Surrogate-model predictions

| crystal | space group | case | method | remark | result |
|---|---|---|---|---|---|
| wurtzite AlN | P63mc | Fe on Al's site next to Ga on Al's site | ML-predicted DFT-HSE06 | shallow levels aren't counted | (0/1-) thermodynamic transition level below the conduction band edge 2.21 eV |
| α-gallium mononitride | - | As_Ga–Ni_Ga pair | surrogate DFT-HSE06 | shallow levels aren't counted | (1+/1-) thermodynamic transition level below the conduction band edge 0.34 eV |
| HfO2 | Pca21 | Na on Hf's site next to Y on Hf's site | ML-predicted DFT-HSE06 | shallow levels aren't counted | (1-/2-) thermodynamic transition level below the conduction band edge 4.8 eV |
| elemental silicon-I | - | Ag_Si–V_Si pair | ML-estimated DFT-HSE06 | shallow levels aren't counted | (1-/2-) thermodynamic transition level below the conduction band edge 0.04 eV |